Estimates from a network trained on simulations (not simulated directly).

With ML-r2SCAN+rVV10, we obtain for AgS glass (atomic ratio Ag:S = 38:62) (remark: a learned potential made the glass) a formation energy of 0.03 eV/atom.

With ML-r2SCAN+U, we obtain for Li6CrCl8 in I4/mmm an electron effective mass of 3.4 electron masses.

Calculations on Se diffusing interstitially in cubic Ca$_{3}$SnSe in Pm$\bar{3}$m (ion charge: -2, path: the easiest) with ML-r2SCAN on a learned potential's paths yield a migration barrier of 0.55 eV.

Calculations on monoclinic CsK$_{2}$RbBr$_{4}$ in P2/m with ML-r2SCAN+rVV10 yield a hole mass of 3.4 m_e.